Surrogate-model predictions:

compound; space group; system; theory; remark; trap level Et − Ev (+1/0) [eV]
Cu2ZnGeS4; Pmn21; Mn on Zn's site; ML-r2SCAN with HSE06 band edges; further charges may be stable; 0.01
CrMoO6; Amm2, no. 38; native O interstitial; ML-r2SCAN with HSE06 band edges; further charges may be stable; 1.64
BiP2O6F; C2221; F vacancy; ML-hybrid DFT (HSE06); further charges may be stable; 3.86
ordered Ga0.5Al0.5As; P-4m2, no. 115; As-on-Ga antisite; ML-DD-RSH-CAM; further charges may be stable; 1.02
Ba2ZnTeO6; Fm-3m, no. 225; O vacancy defect; ML-r2SCAN with HSE06 band edges; further charges may be stable; 1.92
ZnIn2TeSe3; P1, no. 1; Al-on-Zn substitution; ML-hybrid DFT (HSE06); further charges may be stable; 1.67
AgCuHgSiS4; I-4, no. 82; Mg-on-Cu substitution; ML-r2SCAN with HSE06 band edges; further charges may be stable; 1.41
ordered In0.125Al0.875Sb; Cm, no. 8; Sb-on-Al antisite; ML-hybrid DFT (HSE06); further charges may be stable; 0.87
CaB2S4; P21/c; interstitial Ca; ML-r2SCAN with HSE06 band edges; further charges may be stable; 3.17
K2ZrO3; Cmcm, no. 63; O vacancy defect; ML-DD-RSH-CAM; further charges may be stable; 5.27
TaON; C2/m, no. 12; Mo-on-Ta substitution; ML-r2SCAN with HSE06 band edges; further charges may be stable; 2.39
Sr4Sb6O19; I23, no. 197; Cl-on-O substitution; ML-DD-RSH-CAM; further charges may be stable; 4.93